Calculated results with some random noise added

compound & space group & case & functional & remark & result \\
\hline
c-elemental silicon & - & nearest-neighbor Al_{Si}–N_{Si} pair & approximate DFT-HSE06 & at or just beyond a band edge in HSE06 & (2-/-) CTL above the VBM 1.39 eV \\
m-hafnium dioxide & - & nearest-neighbor N_{O}–Sn_{Hf} pair & approximate DFT-HSE06 & some electrons of N_O–Sn_Hf(-3) may be the host's own & pair binding energy (energy released on pairing) for (N_{O}–Sn_{Hf})³⁻ formed from N_{O}⁻ + Sn_{Hf}²⁻ -0.74 eV \\
wurtzite gallium(III) nitride & P63mc, hexagonal & nearest-neighbor As_{N}–Ca_{Ga} pair & approximate DFT-HSE06 & As_N–Ca_Ga can rearrange into a lower defect & pair binding energy (energy released on pairing) for (As_{N}–Ca_{Ga})⁻ formed from As_{N}⁰ + Ca_{Ga}⁻ -0.61 eV \\
quartz (silicon dioxide) & P3221, trigonal & nearest-neighbor Ge_{Si}–F_{i} pair & approximate DFT-HSE06 & Ge_Si–F_i can rearrange into a lower defect; F_i can rearrange into a lower defect & pair binding energy (energy released on pairing) for neutral pair from neutral constituents -0.1 eV \\